Estimated by a model fitted to DFT

{"compound": "B4 ZnO", "system": "single Se atom replacing O next to interstitial C", "method": "ML-predicted HSE06", "remark": "shallow levels aren't counted", "transition level above valence band (+1/0) [eV]": 1.87}
{"compound": "HfZrO4", "space_group": "Pc", "system": "Al occupying one Zr site as a nearest neighbour of a single As atom replacing O, an ordered alloy", "method": "ML-estimated HSE06", "binding energy (positive if they attract) (Al_Zr(-1) + As_O(+7) → Al_Zr–As_O(+6)) [eV]": 3.42}
{"compound": "hexagonal La2O3", "system": "Al substituting for La and C occupying one La site on neighbouring sites", "method": "ML-estimated HSE06", "binding energy (positive if they attract) (Al_La(0) + C_La(-5) → Al_La–C_La(-5)) [eV]": 0.48}
{"compound": "SiC", "system": "Ca on Si moving with a neighbouring V_Si with charge -4, 4H", "method": "ML-r2SCAN", "migration barrier [eV]": 3.6}
{"compound": "α-Al2O3", "system": "Y_Al substitutional defect and one Li atom in an interstitial position side by side", "method": "ML-predicted HSE06", "binding energy for Y_Al(0) + Li_i(+1) → Y_Al–Li_i(+1) [eV]": 0.13}
{"compound": "rhombohedral LaAlO3", "system": "Pt atom at an interstitial site in the +1 charge state", "method": "ML-estimated r2SCAN", "migration energy [eV]": 1.87}
{"compound": "HfSiO4", "space_group": "I41/amd", "system": "C interstitial carrying total charge +2, zircon-type", "method": "ML-r2SCAN", "activation energy for migration [eV]": 1.85}
{"compound": "beta-Ga2O3", "space_group": "C2/m", "system": "La-on-Ga substitution directly beside one Cr atom in an interstitial position", "method": "ML-predicted HSE06", "binding energy (attraction positive) for La_Ga(0) + Cr_i(+3) → La_Ga–Cr_i(+3) [eV]": 0.08}
{"compound": "baddeleyite (ZrO2)", "system": "nearest-neighbor pair of Ti in place of one Zr atom and a Ba_Zr substitution", "method": "ML-predicted HSE06", "pair binding energy at total charge -3 [eV]": 0}
{"compound": "crystalline InGaZnO4, with Ga and Zn ordered in rows", "system": "nearest-neighbour configuration of Mg on the In sublattice and the Sn_Ga substitutional defect", "method": "estimated HSE06", "binding energy (positive if they attract) (between neutral defects) [eV]": 2.87}
{"compound": "α-quartz GeO2", "system": "N on the O site paired with a Ti atom occupying a Ge site", "method": "surrogate HSE06", "binding energy of the pair in charge state +3 [eV]": 0.81}
{"compound": "bulk 2H-WSe2", "system": "Ti_W substitution beside a P_Se substitution", "method": "estimated HSE06", "binding energy in the neutral charge state [eV]": 0.2}
{"compound": "Si2N2O", "space_group": "Cmc21", "system": "1NN complex of Cl occupying one O site with Be substituting for Si", "method": "ML-predicted HSE06", "complex binding energy with E_F at the conduction band's bottom [eV]": -0.46}
{"compound": "MgO", "space_group": "Fm-3m", "system": "Sn replacing a Mg atom paired with interstitial H", "method": "surrogate HSE06", "binding energy for E_F pinned at the conduction band's bottom [eV]": 0.61}
{"compound": "zinc-blende GaP", "system": "P-site As with an adjacent P vacancy in charge state -1", "method": "surrogate r2SCAN", "long-range migration barrier [eV]": 2.76}
{"compound": "cubic Y2O3", "space_group": "Ia-3", "system": "first-neighbour pair formed by Sb on the Y sublattice and N occupying one O site", "method": "ML-HSE06", "remark": "shallow levels aren't counted", "+6/+5 level below the conduction band minimum [eV]": 5.08}
{"compound": "monoclinic HfO2", "system": "0 state of interstitially diffusing S", "method": "ML-r2SCAN", "rate-limiting migration barrier [eV]": 1.78}
{"compound": "silicon", "system": "single Si interstitial as a nearest neighbour of substitutional Pt on the Si site", "method": "estimated HSE06", "remark": "shallow levels aren't counted", "E(0/-1) − E_VBM [eV]": 0.93}
{"compound": "BN", "space_group": "F-43m", "system": "Al_B-F_i complex", "method": "ML-HSE06", "remark": "shallow levels aren't counted", "position of the 0/-1 level above the VBM [eV]": 1.34}
{"compound": "wurtzite AlN", "system": "one Ca atom in place of a host Al atom with an extra Li atom between lattice sites as its nearest neighbour", "method": "ML-predicted HSE06", "remark": "shallow levels aren't counted", "+2/+1 ionization level above the VBM [eV]": 0.04}
{"compound": "litharge-type SnO", "system": "Ta(i) with charge +1", "method": "ML-estimated r2SCAN", "long-range migration barrier [eV]": 1.08}
{"compound": "rutile TiO2", "space_group": "P42/mnm", "system": "Hf on Ti's site next to Se on O's site", "method": "ML-estimated HSE06", "fixed-charge binding energy for Hf_Ti(0) + Se_O(+4) → Hf_Ti–Se_O(+4) [eV]": -0.05}
{"compound": "cubic GaAs", "system": "Ca on Ga's site next to Si on As's site", "method": "ML-predicted HSE06", "binding energy for Ca_Ga(-1) + Si_As(-1) → Ca_Ga–Si_As(-2) [eV]": -0.67}
{"compound": "LiTaO3", "space_group": "R3c", "system": "In in interstitial configuration with charge +1, rhombohedral", "method": "surrogate r2SCAN", "rate-limiting migration barrier [eV]": 1.21}